Surrogate-model predictions

We ran ML-estimated HSE06 on W on Al moving with a neighbouring V_Al in the -2 charge state in α-Al2O3 and found that its kinetic barrier to long-range diffusion is 2.82 eV.
We ran estimated HSE06 on interstitial Cr beside Te on the As site in zinc-blende GaAs and found that its binding energy evaluated at mid-gap is -0.16 eV.
When the B_In-Cd_In complex in zinc-blende InP (F-43m) is calculated with ML-estimated HSE06, the fixed-charge binding energy (q = -1) is 0.04 eV.
When substitutional Si on the As sublattice next to interstitial Li in cubic BAs (F-43m) is calculated with surrogate HSE06, the neutral binding energy is 2.47 eV.
We ran ML-estimated HSE06 on one Cl atom in place of a host N atom directly beside one Cl atom in place of a host N atom in w-AlN (remark: shallow levels aren't counted) and found that its +1/0 charge-state transition energy above the VBM is 4.82 eV.
We ran ML-HSE06 on the 1NN complex of an interstitial Co atom with one Cl atom in an interstitial position in wurtzite GaN (P63mc) (remark: shallow levels aren't counted) and found that its ε(+3/+2) referenced to the valence band edge is 0.72 eV.
When Cl on C's site next to N on C's site in diamond is calculated with surrogate HSE06, the energy released by the reaction Cl_C(+1) + N_C(+1) → Cl_C–N_C(+2) is 1.89 eV.
When Fe on the Hf site paired with a Ga atom occupying an O site in Hf0.5Zr0.5O2 in hafnia's polar orthorhombic form, with Hf and Zr in alternate (001) planes is calculated with ML-estimated HSE06, the binding energy (positive if they attract) (Fermi level at the conduction band's bottom) is -0.43 eV.
When substitutional Br on the O site directly beside B substituting for Sn in tetragonal rutile SnO2 is calculated with estimated HSE06, the binding energy (Fermi level at the conduction band's bottom) is 1.7 eV.
When the first-neighbour pair formed by the Cd_In substitutional defect and Ta on the In sublattice in crystalline InGaZnO4, with Ga and Zn ordered in rows is calculated with ML-HSE06 (remark: shallow levels aren't counted), the transition level for +2/+1 relative to the VBM is 0.01 eV.
We ran estimated r2SCAN on Mn on interstitial sites in the +3 charge state in LaAlO3 (R-3c) (rhombohedral) and found that its migration enthalpy is 1.76 eV.
When a nearest-neighbor pair of a Fe_i interstitial and a Cu atom occupying a Hf site in polar orthorhombic HfO2 (Pca21) is calculated with ML-predicted HSE06, the binding energy (positive if they attract) (Cu_Hf(-2) + Fe_i(+3) → Cu_Hf–Fe_i(+1)) is 2.57 eV.
When an interstitial Ga atom as a nearest neighbour of La occupying one Ga site in β-Ga2O3 is calculated with ML-estimated HSE06 (remark: shallow levels aren't counted), the E_C − ε(+3/+1) is 0.56 eV.
We ran ML-HSE06 on a nearest-neighbor pair of a N_i interstitial and aluminum replacing a silicon atom in α-quartz SiO2 (P3221) and found that its energy released by the reaction Al_Si(0) + N_i(+2) → Al_Si–N_i(+2) is 1.95 eV.
When the As_Si–V_Si complex, q = -1 in SiC (P63mc) (4H) is calculated with ML-estimated r2SCAN, the migration energy is 3.76 eV.
We ran estimated HSE06 on the Ge_In-Re_In pair in bixbyite In2O3 (remark: shallow levels aren't counted) and found that its +3/+2 level, VBM-referenced is 2.04 eV.
When B on Si's site next to P on Ge's site in SiGe, ordered as zinc blende (the real alloy is random) is calculated with ML-HSE06, the defect-pair binding energy for B_Si(-1) + P_Ge(+1) → B_Si–P_Ge(0) is 0.3 eV.
When K at a Ge site next to a S atom occupying an O site in quartz-type GeO2 is calculated with surrogate HSE06 (remark: shallow levels aren't counted), the E(+1/0) − E_VBM is 2.3 eV.
We ran surrogate HSE06 on the first-neighbour pair formed by the C_O substitutional defect and the N interstitial in monoclinic ZrO2 (P21/c) and found that its binding energy at E_F = the host's own trapped hole's level is -2.75 eV.
We ran ML-estimated HSE06 on a complex of a vanadium interstitial defect and the O vacancy in anatase titanium dioxide and found that its binding energy Eb for V_{O}^{2+} + vanadium_{i}^{0} + e⁻ ⇌ (V_{O}-vanadium_{i})^{+} (positive if bound) is 0.34 eV.
We ran ML-estimated HSE06 on As on the Si sublattice as a nearest neighbour of the Na_Si substitutional defect in β-Si3N4 (remark: shallow levels aren't counted) and found that its E_C − ε(-2/-4) is 0.8 eV.
When a vacant O site and the C_i defect on neighbouring sites in hexagonal La2O3 (P-3m1) is calculated with ML-HSE06 (remark: shallow levels aren't counted), the transition level below conduction band (+6/+4) is 3.08 eV.
When Au interstitial carrying total charge +1 in zinc-blende GaP is calculated with ML-estimated r2SCAN, the migration barrier is 0.54 eV.
When Ta on interstitial sites carrying total charge +2 in bulk 2H-WS2 is calculated with ML-estimated r2SCAN, the rate-limiting migration barrier is 1.59 eV.
We ran surrogate HSE06 on the P_Hf substitutional defect as a nearest neighbour of Fe at a site normally held by Si in hafnon (HfSiO4) and found that its binding energy (positive if they attract) (Fe_Si(-1) + P_Hf(+1) → Fe_Si–P_Hf(0)) is 1.07 eV.
We ran surrogate HSE06 on substitutional lanthanum on the titanium sublattice next to silicon substituting for strontium in antiferrodistortive SrTiO3 and found that its energy gain upon La_Ti(-1) + Si_Sr(+2) → La_Ti–Si_Sr(+1) is 0.53 eV.
When the Ga-on-N substitution and F on the N sublattice on neighbouring sites in cubic BN is calculated with ML-estimated HSE06, the binding energy (positive if they attract) (F_N(0) + Ga_N(-2) → F_N–Ga_N(-2)) is 1.8 eV.
We ran estimated HSE06 on a vacancy of O next to interstitial Cr in wurtzite ZnO (P63mc) and found that its fixed-charge binding energy (q = +4) is -1.39 eV.
When Ge-site O with an adjacent Ge vacancy with charge +1 in Ge (Fd-3m) (diamond-cubic) is calculated with ML-r2SCAN, the migration barrier is 1.38 eV.
We ran ML-estimated HSE06 on a B atom occupying a Be site paired with Mo replacing a Be atom in wurtzite BeO and found that its binding energy evaluated at mid-gap is -0.26 eV.
When the 1NN complex of In on the Mo sublattice with interstitial H in molybdenite (MoS2) (P63/mmc) is calculated with estimated HSE06, the pair binding energy (In_Mo(-1) + H_i(+1) → In_Mo–H_i(0)) is 0.71 eV.
When a Li_Mg substitution beside hafnium replacing a magnesium atom in rock-salt MgO is calculated with ML-estimated HSE06, the binding energy (attraction positive) for Hf_Mg(+1) + Li_Mg(-1) → Hf_Mg–Li_Mg(0) is 0.59 eV.